According to ML-HSE06, amorphous Ge46As17Se37 (remark: a learned potential made the glass) has an estimated bandgap energy with band tails omitted of 1.64 eV. At the ML-HSE06 level, glassy Si0.62Mg0.38OxNy (N/(N+O) = 0.18) (remark: a learned potential made the glass) shows an estimated electronic gap counting tail states of 4.52 eV.